Approximate values from a learned model for materials that may not exist (not simulated directly)

Calculations on the (100) surface of YVO4 [P21/c] with ML-r2SCAN yield an ionization potential (IP) of 7.69 eV.

Calculations on a (111)-oriented surface of F5KNaNbO [P4/nmm] with ML-r2SCAN yield an ionization potential (IP) of 7.47 eV.

With ML-r2SCAN, we obtain for a (001)-oriented surface of As2O9Zr2 [Cmce] an ionization potential (IP) of 7.55 eV.

Calculations on a (001)-oriented surface of Al4B4MgO16V3 [P2_1/m] with ML-r2SCAN+D4 yield an ionization potential (IP) of 3.48 eV.

With ML-r2SCAN, we obtain for the (0001) surface of ZnBe2Se3 [P63mc] an ionization potential (IP) of 6.05 eV.

Calculations on a (110)-oriented surface of C2O4Sc2 [Ibam] with ML-r2SCAN+rVV10 yield an ionization potential (IP) of 5.45 eV.

Calculations on the (110) surface of Ag3Zn4PS8 [P-4] with ML-r2SCAN yield an ionization potential (IP) of 5.83 eV.

With ML-r2SCAN, we obtain for a (110)-oriented surface of SiSe2 (silicon(IV) selenide) [Ibam] an ionization potential (IP) of 6.00 eV.

With ML-r2SCAN, we obtain for a (100)-oriented surface of Cd2Ge2Hg3Rb4Se11 [P1] an ionization potential (IP) of 5.19 eV.

With ML-r2SCAN, we obtain for the (001) surface of Pb3UO6 [P21/c] an ionization potential (IP) of 5.13 eV.

With ML-r2SCAN, we obtain for a (011)-oriented surface of GeO8Si3 [Immm] an ionization potential (IP) of 8.22 eV.

With ML-r2SCAN, we obtain for the (210) surface of LiBa2BrO6 [Fm-3m] an ionization potential (IP) of 4.65 eV.